Crystal & Space group & Method & Remark & Result \\
\hline
Y9Nb10Ge6C4 & P3m1 & ML-r2SCAN & - & intrinsic resistivity at 300 K 121 uOhm cm \\
monoclinic Cu5Sb2Mo & No. 6 & ML-r2SCAN & - & predicted energy gap 0.00 eV \\
bcc Na(110)/cuprite Cu2O(110) interface & - & ML-r2SCAN+rVV10 & this method failed a lab check & separation work 1.56 J m-2 \\
tetragonal Cl2Hf2O5 & No. 127 & ML-r2SCAN & - & predicted energy gap 2.40 eV \\